Estimates for ideal, clean interfaces

formula; theory; remark; work of separation [J/m²]
Sr(111) on LaGaO3(120) (orthorhombic perovskite structure); ML-r2SCAN+rVV10; this method failed a lab check: a work of adhesion's change between two substrates; 1.49
Cr (110)/TiO2-ended BaTiO3 (001) interface; ML-r2SCAN+rVV10; this method failed a lab check: a work of adhesion's change between two substrates; 2.39
cubic ZrIr3 (111)/cubic Rb2O (111) interface; ML-r2SCAN+rVV10; this method failed a lab check: work of separation; 0.65
hexagonal Nb2AlC (0001)/CsCl-type TiRe (100) interface; ML-r2SCAN+rVV10; -; 5.68
cubic TaC (100)/cubic CoAl (100) interface; ML-r2SCAN+rVV10; -; 4.29
tetragonal HfSiS (001)/B2 TbZn (100) interface; ML-r2SCAN+rVV10; -; 2.29
cubic RuSe2 (100)/orthorhombic YCuS2 (100) interface; ML-r2SCAN+rVV10; -; 0.92
L12 Ni3Si (110)/TiSi2 (010) [Fddd] interface; ML-r2SCAN+rVV10; -; 4.23
P6/mmm ThNi2(10-11) on Pm-3n Mo3Ga(100); ML-r2SCAN+rVV10; -; 3.81
Cmcm Pd3S(001) on P63/mmc Ru(10-10); ML-r2SCAN+rVV10; -; 3.43
hexagonal SrP (10-10)/cubic BaSnO3 (110) interface; ML-r2SCAN+rVV10; -; 2.04
cubic AuZn (110)/cubic KZnF3 (110) interface; ML-r2SCAN+rVV10; this method failed a lab check: work of separation; 0.81